ML estimates for known or invented materials:

Calculations on the (11-21) surface of Zn3FeSn2 [P-62m] with ML-r2SCAN meta-GGA yield a r2SCAN-calculated adsorption energy E_ads for CH3 of 0.6 eV.

Calculations on Ca2B5O9Br·H2O [P1, triclinic] with ML-r2SCAN meta-GGA yield a static εr of 8.

With ML-r2SCAN+rVV10, we obtain for Cs3GdF6 [I4/m] a shear modulus μ of 10 GPa.

With ML-r2SCAN, averaged at 300 K, over all directions, we obtain for TlBSe2 [Cmc21] an average effective mass of holes of 0.8 mₑ.